Surrogate-model predictions

1. Cmcm TaB(010) on I-42d AgInSe2(101): ML-r2SCAN+rVV10 (remark: this method failed a lab check: work of separation) work of separation 2.8 J/m²
2. Fm-3m HfO2(111) on P42/ncm AuI(001): ML-r2SCAN+rVV10 work of separation 0.3 J/m²
3. Pnma GdScO3(001) on F-43m InSb(110): ML-r2SCAN+rVV10 work of separation 0.7 J/m²
4. Pm-3m LaAlO3(110) on Pnma Ca3SiO(100): ML-r2SCAN+rVV10 work of separation 1.1 J/m²
5. cubic Nb3Ge (111) on a cubic Nb3Au (111) substrate: ML-r2SCAN+rVV10 work of separation 4.7 J/m²
6. hexagonal Ti2GaC (10-10) on a tetragonal Ti2N (110) substrate: ML-r2SCAN+rVV10 work of separation 3.6 J/m²
7. cubic ThN (100) on an InSe (0001) [P-6m2] substrate: ML-r2SCAN+rVV10 (remark: this method failed a lab check: work of separation) work of separation 1.3 J/m²
8. trigonal Ta2C (0001) on a hexagonal LiO (0001) substrate: ML-r2SCAN+rVV10 (remark: this method failed a lab check: work of separation) work of separation 9.8 J/m²
9. orthorhombic YScO3 (100) on an orthorhombic NaMgF3 (010) substrate: ML-r2SCAN+rVV10 work of separation 1.1 J/m²
10. tetragonal AuBr (001) on a tetragonal MgSiAs2 (101) substrate: ML-r2SCAN+rVV10 work of separation 0.3 J/m²
11. orthorhombic ZrGe2 (010) on a hexagonal GaN (11-20) substrate: ML-r2SCAN+rVV10 (remark: this method failed a lab check: work of separation) work of separation 2.8 J/m²
12. orthorhombic Sr2Si (001) on a rhombohedral AlF3 (10-11) substrate: ML-r2SCAN+rVV10 work of separation 1.4 J/m²
13. rhombohedral Ti8C5 (0001) on a hexagonal K3Sb (0001) substrate: ML-r2SCAN+rVV10 (remark: this method failed a lab check: work of separation) work of separation 0.7 J/m²
14. hexagonal Ni3N (0001) on a cubic CdS (111)A substrate: ML-r2SCAN+rVV10 (remark: this method failed a lab check: work of separation) work of separation 1.9 J/m²
15. cubic YP (100) on an orthorhombic Pd2B (010) substrate: ML-r2SCAN+rVV10 work of separation 1.8 J/m²
16. cubic NdTe (100) on a cubic KBr (100) substrate: ML-r2SCAN+rVV10 (remark: this method failed a lab check: work of separation) work of separation 0.6 J/m²
17. rhombohedral Pt3Te4 (0001) on a rhombohedral InSe (0001) substrate: ML-r2SCAN+rVV10 (remark: this method failed a lab check: work of separation) work of separation 0.4 J/m²
18. cubic TbHg (100) on an orthorhombic PtGe (001) substrate: ML-r2SCAN+rVV10 work of separation 3.2 J/m²
19. cubic Co (100) on a trigonal InSiTe3 (0001) substrate: ML-r2SCAN+rVV10 (remark: this method failed a lab check: work of separation) work of separation 1.4 J/m²
20. tetragonal MoSi2 (101) on a rhombohedral MoS2 (0001) substrate: ML-r2SCAN+rVV10 (remark: this method failed a lab check: work of separation) work of separation 0.4 J/m²
21. P-6m2 WC(11-20) on Fm-3m Ag(100): ML-r2SCAN+rVV10 work of separation 2.7 J/m²
22. tetragonal HgCdTe2 (100) [zincblende (110)] on a tetragonal BaTiO3 (110) substrate: ML-r2SCAN+rVV10 work of separation 0.5 J/m²
23. tetragonal NbP (103) on a tetragonal MgF2 (100) substrate: ML-r2SCAN+rVV10 (remark: this method failed a lab check: work of separation) work of separation 0.3 J/m²
24. cubic CoSi2 (110) on a tetragonal TiH2 (112) substrate: ML-r2SCAN+rVV10 work of separation 2.5 J/m²